Ba5AgGe4 in P4/mmm was studied in ML-DFT (r2SCAN), where its localized surface plasmon resonance quality factor −ε_1/ε_2 at 633 nm equals 0.11.
Within ML-r2SCAN+rVV10, cubic HfRu(110) covered by orthorhombic NiSi(111) is found to have a shortest film–substrate distance of 2.37 Å.